ML-r2SCAN predicts that monoclinic Y2LuS2F5 (P21/m) (absolute temperature 300 K) has an isotopically pure lattice thermal conductivity of 2.77 W/(m K).
ML-r2SCAN predicts that trigonal Cs2LiRhH6 (P-3m1) (absolute temperature 300 K) has an isotopically pure lattice thermal conductivity of 2.48 W/(m K).
ML-r²SCAN+rVV10 predicts that LiZn4Hg4IO8 (P21) (at 300 K) has an isotopically pure lattice thermal conductivity of 1.57 W/(m K).
ML-r2SCAN gives tetragonal Bi2Pt2O5 (P42/m) (absolute temperature 300 K) an isotopically pure lattice thermal conductivity of 7.4 W/(m K).